Estimates for ideal, clean interfaces

hexagonal Ti$_2$AlN (0001) covered by cubic PdAs$_2$ (100) by surrogate r2SCAN+rVV10 => work of separation 3.91 J/m²
P4/mmm FeNi(001) on Pm-3m RbHgF3(100) by surrogate r2SCAN+rVV10 (remark: this method failed a lab check: work of separation) => work of separation 3.27 J/m²
hexagonal Ti (10$\bar{1}$0) covered by hexagonal YCo$_5$ (11$\bar{2}$1) by surrogate r2SCAN+rVV10 => work of separation 4.61 J/m²
tetragonal Cu$_2$CdSnTe$_4$ (001) covered by tetragonal PrOI (001) by surrogate r2SCAN+rVV10 => work of separation 0.19 J/m²
Ni (111)/AlF$_3$ (01$\bar{1}$2) (rhombohedral trifluoride type) interface by surrogate r2SCAN+rVV10 (remark: this method failed a lab check: a work of adhesion's change between two substrates) => work of separation 0.43 J/m²
P-62m Pt2Ge(10-10) on Pm-3m TlBr(110) by surrogate r2SCAN+rVV10 (remark: this method failed a lab check: work of separation) => work of separation 0.84 J/m²
cubic HfIr$_3$ (100) covered by orthorhombic ZrGe$_2$ (010) by surrogate r2SCAN+rVV10 => work of separation 6.02 J/m²
rhombohedral B$_6$P (0001) covered by cubic Ti$_2$C (111) by surrogate r2SCAN+rVV10 (remark: this method failed a lab check: work of separation) => work of separation 5.9 J/m²
monoclinic LuNbO$_4$ (110) covered by cubic Al (111) by surrogate r2SCAN+rVV10 (remark: this method failed a lab check: work of separation) => work of separation 0.97 J/m²
tetragonal InBi (001) covered by tetragonal In (001) by surrogate r2SCAN+rVV10 => work of separation 0.59 J/m²
cubic BeTe (110) covered by orthorhombic ZrPtGe (100) by surrogate r2SCAN+rVV10 (remark: this method failed a lab check: work of separation) => work of separation 1.79 J/m²
Fm-3m Th(111) on C2/m Nb6C5(110) by surrogate r2SCAN+rVV10 => work of separation 3.29 J/m²
rhombohedral RbLuSe$_2$ (10$\bar{1}$4) covered by hexagonal Sc$_5$Ge$_3$ (10$\bar{1}$1) by surrogate r2SCAN+rVV10 (remark: this method failed a lab check: work of separation) => work of separation 0.97 J/m²
P6222 TaGe2(0001) on P-3m1 Ge2Sb2Te5(0001) by surrogate r2SCAN+rVV10 (remark: this method failed a lab check: work of separation) => work of separation 1.06 J/m²
rhombohedral RbTbS$_2$ (10$\bar{1}$4) covered by orthorhombic ZrSi$_2$ (001) by surrogate r2SCAN+rVV10 (remark: this method failed a lab check: work of separation) => work of separation 0.75 J/m²
P4/nmm InBi(001) on Pnma Pt2Ge3(201) by surrogate r2SCAN+rVV10 => work of separation 0.9 J/m²
La (111)/Li$_2$O (111) (antifluorite type) interface by surrogate r2SCAN+rVV10 (remark: this method failed a lab check: a work of adhesion's change between two substrates) => work of separation 0.57 J/m²
orthorhombic Ni$_2$Ge (001) covered by tetragonal HfSiS (001) by surrogate r2SCAN+rVV10 => work of separation 1.71 J/m²
CuPd (110)/Si-terminated Ti$_3$SiC$_2$ (0001) (312 MAX type) interface by surrogate r2SCAN+rVV10 (remark: this method has passed no lab check, and failed one on pairs that react) => work of separation 4.07 J/m²
orthorhombic CaZrO$_3$ (010) covered by tetragonal SnF$_4$ (001) by surrogate r2SCAN+rVV10 => work of separation 0.78 J/m²
monoclinic LaNbO$_4$ (010) covered by cubic LaCd (110) by surrogate r2SCAN+rVV10 (remark: this method failed a lab check: work of separation) => work of separation 1.04 J/m²
Pnma Ca2Ge(100) on R-3c Fe2O3(0001) by surrogate r2SCAN+rVV10 => work of separation 3.15 J/m²
hexagonal TaGe$_2$ (10$\bar{1}$1) covered by orthorhombic NiSb$_2$ (110) by surrogate r2SCAN+rVV10 => work of separation 2.11 J/m²
monoclinic Ta$_2$Se$_3$ (10$\bar{1}$) covered by cubic TiRu (110) by surrogate r2SCAN+rVV10 => work of separation 1.92 J/m²
cubic PbTe (110) covered by cubic LaRh$_2$ (110) by surrogate r2SCAN+rVV10 (remark: this method failed a lab check: work of separation) => work of separation 1.87 J/m²
P63/m Nb3S4(11-20) on P-3m1 ZrSe2(0001) by surrogate r2SCAN+rVV10 (remark: this method failed a lab check: work of separation) => work of separation 0.32 J/m²
orthorhombic FeP$_2$ (101) covered by cubic CoAl (100) by surrogate r2SCAN+rVV10 (remark: this method failed a lab check: work of separation) => work of separation 5.12 J/m²
P63/mmc Sr(0001) on Fd-3m YRh2(110) by surrogate r2SCAN+rVV10 => work of separation 2.38 J/m²
hexagonal Tc (0001) covered by monoclinic TaAs$_2$ (20$\bar{1}$) by surrogate r2SCAN+rVV10 => work of separation 3.21 J/m²
Im-3m Na(100) on I4/mmm NbGa3(112) by surrogate r2SCAN+rVV10 => work of separation 1.09 J/m²
cubic PbTe (100) covered by rhombohedral Ga$_3$PO$_7$ (11$\bar{2}$0) by surrogate r2SCAN+rVV10 => work of separation 1.51 J/m²
cubic KCl (110) covered by hexagonal Nb$_3$Te$_4$ (10$\bar{1}$0) by surrogate r2SCAN+rVV10 (remark: this method failed a lab check: work of separation) => work of separation 0.5 J/m²